Estimates, from a fitted model

Columns: ML-estimated Young modulus [GPa]; ML-estimated Debye temperature θ_D [kelvin]; ML-estimated total thermal conductivity [W/(m K)]; ML-estimated bulk modulus [GPa]; ML-estimated average atomic volume [Å³]
MgTiSe3 [Pnma, No. 62]: 71, 271, 1.07, 56, 21.7
Co2VB4: 419, 833, 37.1, 269, 7.99
Al2.9285Ni1.7995Co0.25Fe0.022: 233, 571, 56, 142, 13.41
CaPb4Cu3S12 [Im-3, No. 204]: 52, 223, 0.79, 49.9, 21.9
Na2S0.98Se0.02: 43.2, 364, 6.4, 30.8, 23.5
Ta0.27Fe0.73: 253, 386, 15.7, 210, 12.81
NaInGe: 41.5, 208, 1.77, 34.1, 24.7
K0.5Cs0.5 [Im-3m]: 2.20, 54.6, 32.3, 2.44, 95.7
Sc0.93B1.94N0.06: 440, 1026, 69, 199, 9.92
As1.85P0.15O3: 35.5, 255, 1.72, 21.2, 15.62
Co2.66Si1.34N0.86: 256, 502, 10.1, 214, 10.36
CoCr2: 269, 526, 15.0, 215, 11.58
Bi3NbO7: 110, 293, 0.88, 75, 14.65
CdZrNi2Sb2: 118, 284, 2.58, 98, 19.37
Ti4GaN3: 315, 699, 8.2, 222, 11.27
CuK3NO4: 30.9, 257, 1.56, 27.7, 17.63